At the ML-HSE06 level, an oxygen dopant on a sulfur site (OS) in BaAu2SnS4 (C2221, no. 20) (remark: further charges may be stable) shows an acceptor level (0/-) above Ev of 1.6 eV.
According to ML-r²SCAN with HSE06 band edges, a lithium dopant on a calcium site (LiCa) in garnet-type Ca3In2Si3O12 (remark: further charges may be stable) has an acceptor level (0/-) above Ev of 1.6 eV.
According to ML-HSE06, a native phosphorus interstitial (P_{i}) in MgAl4SiP6 (I212121, no. 24) (remark: further charges may be stable) has an acceptor level (0/-) above Ev of 1.5 eV.
At the ML-HSE06 level, a zinc-on-mercury antisite defect (ZnHg) in HgZn2Te3 (Cmc21, no. 36) (remark: further charges may be stable) shows an acceptor level (0/-) above Ev of 1.6 eV.
According to ML-HSE06, Mg on Ge's site in Mg3Al4Zn5Ge8N20 (R3m) (remark: further charges may be stable) has an acceptor level (0/-) above Ev of 0.3 eV.
According to ML-DD-RSH-CAM, O vacancy in Zn2SiO4 (P21/c) (remark: further charges may be stable) has an acceptor level (0/-) above Ev of 6.9 eV.
According to ML-DD-RSH-CAM, a silver dopant on a cadmium site (AgCd) in CdSnSbP (Cc, no. 9) (remark: further charges may be stable) has an acceptor level (0/-) above Ev of 0.0 eV.
According to ML-r²SCAN with HSE06 band edges, a cobalt dopant on a zirconium site (CoZr) in BaZrN2 (P4/nmm, no. 129) (remark: further charges may be stable) has an acceptor level (0/-) above Ev of 1.1 eV.